- Cl6 Hg1 Tc1: ML-estimated enthalpy of formation from the elements ~ -0.9 eV/atom
- Mo17 Si4: ML-estimated enthalpy of formation from the elements ~ -0.24 eV/atom
- Fe1 Hg1 Ta1: ML-estimated enthalpy of formation from the elements ~ 0.04 eV/atom
- Ag2 Gd6 Mo1 S13: ML-estimated enthalpy of formation from the elements ~ -1.7 eV/atom
- Co3 Fe9 Pt6 Ta1: ML-estimated enthalpy of formation from the elements ~ -0.35 eV/atom
- CdGa$_4$H$_6$C$_5$: ML-estimated enthalpy of formation from the elements ~ -0.07 eV/atom
- Gd2Ti2Si2O11: ML-estimated enthalpy of formation from the elements ~ -3.4 eV/atom
- Y1.41Ga6.59O12: ML-estimated enthalpy of formation from the elements ~ -2.7 eV/atom
- Y4GeO8 (space group Pmc21): ML-estimated enthalpy of formation from the elements ~ -3.5 eV/atom
- Te$_{0.56}$Se$_{0.44}$: ML-estimated enthalpy of formation from the elements ~ -0.07 eV/atom
- Ni1 Pb1: ML-estimated enthalpy of formation from the elements ~ -0.04 eV/atom
- Ba1 Pb1 S10 Te4: ML-estimated enthalpy of formation from the elements ~ -0.44 eV/atom
- Ca1 O2 Pt1 (space group Pmna): ML-estimated enthalpy of formation from the elements ~ -1.9 eV/atom
- C1 O3 Ti1: ML-estimated enthalpy of formation from the elements ~ -2.3 eV/atom
- Sb3 Tc1: ML-estimated enthalpy of formation from the elements ~ -0.15 eV/atom
- La2 Mn1 N3 (space group Immm): ML-estimated enthalpy of formation from the elements ~ -1.3 eV/atom